Estimated by a model fitted to DFT

Formula, Functional, Work of separation per unit area [J/m^2]
Ti2GaC (10-10) deposited on V2GaC (10-10), estimated r2SCAN+rVV10, 4.78
I41/a SrMoO4(001) on R-3m NaTmS2(10-14), estimated r2SCAN+rVV10, 0.83